Estimated by a model fitted to DFT

When Cu(111) on ScB₂(101̄1) (aluminium diboride structure) is calculated with ML-predicted r²SCAN+rVV10 (remark: this method has passed no lab check, and failed one on pairs that react), the separation work is 3.08 J m-2.

We ran ML-predicted r²SCAN+rVV10 on P63/mmc Zr2InN(0001) on Fm-3m Mg2Si(111) (remark: this method failed a lab check: work of separation) and found that its ideal work of separation (W_sep) is 2.09 J m-2.

We ran ML-predicted r²SCAN+rVV10 on R3̄m PtTe(0001)/P2/c MgWO₄(010) (remark: this method failed a lab check: work of separation) and found that its ideal work of separation (W_sep) is 0.32 J m-2.

We ran ML-predicted r²SCAN+rVV10 on I4₁/amd Sn(110)/P3̄m1 Co₂AlSi₂(011̄1) and found that its ideal work of separation (W_sep) is 1.93 J m-2.

We ran ML-predicted r²SCAN+rVV10 on Pbam Ti₉Se₂(010)/P6₃/mmc Lu(0001) and found that its ideal work of separation (W_sep) is 2.46 J m-2.

We ran ML-predicted r²SCAN+rVV10 on I4/mcm Mo₂B(101)/F4̄3m YPtSb(110) (remark: this method failed a lab check: work of separation) and found that its ideal work of separation (W_sep) is 3.1 J m-2.

We ran ML-predicted r²SCAN+rVV10 on P63/m Nb3Se4(10-10) on Fm-3m ThO2(111) (remark: this method failed a lab check: work of separation) and found that its ideal work of separation (W_sep) is 0.99 J m-2.

We ran ML-predicted r²SCAN+rVV10 on Pm3̄m HoMg(110)/I4/mmm Gd₂BiO₂(001) and found that its ideal work of separation (W_sep) is 2.29 J m-2.